1. Se77Ge13In10 glass: ML-r2SCAN+rVV10 (remark: a learned potential made the glass) E 16.9 GPa
2. ZnO–In2O3–GeO2–WO3 glass (46.1 mol% ZnO, 21.2 mol% In2O3, 15.8 mol% GeO2, 17 mol% WO3): ML-r2SCAN+rVV10 (remark: a learned potential made the glass) E 86 GPa
3. Ta2O5–TiO2–TeO2 glass (42.9 mol% Ta2O5, 44.3 mol% TiO2, 12.9 mol% TeO2): ML-r2SCAN+rVV10 (remark: a learned potential made the glass) E 92 GPa
4. Zr82Te13Fe5 glass: ML-DFT (r2SCAN) (remark: a learned potential made the glass; the modulus is about 15% above a fully relaxed glass's) E 71 GPa
5. HfO2–WO3–Y2O3 glass (64.2 mol% HfO2, 32.1 mol% WO3, 3.6 mol% Y2O3): ML-r2SCAN+rVV10 (remark: a learned potential made the glass) E 91 GPa
6. amorphous N92Si8 oxide: ML-r2SCAN+rVV10 (remark: a learned potential made the glass) E 37.5 GPa
7. Ta2O5–La2O3–TiO2 glass (38.4 mol% Ta2O5, 21.6 mol% La2O3, 40 mol% TiO2): ML-r2SCAN+rVV10 (remark: a learned potential made the glass) E 93 GPa
8. Cu64N21Ni9Ti6 glass: ML-DFT (r2SCAN) (remark: a learned potential made the glass; the modulus is about 15% above a fully relaxed glass's) E 86 GPa